Surrogate-model predictions

ML-HSE06 run on SiC (F-43m), migration of interstitial Mg, 3C, charge +2 finished: long-range migration barrier = 2.44 eV